# Values estimated by a neural network for materials that may not exist (not first-principles results)

ML-HSE gives substitutional Mn on the Ra site (Mn_Ra) in MgRaO₂ (Pnma, orthorhombic) (remark: further charges may be stable) a transition level above valence band (+1/0) of 1.52 eV.

ML-r2SCAN with HSE06 band edges predicts that substitutional Al on the Zn site (Al_Zn) in Ca₂CuZn₂P₃ (P6₃/mmc, hexagonal) (remark: further charges may be stable) has a transition level above valence band (+1/0) of 0.84 eV.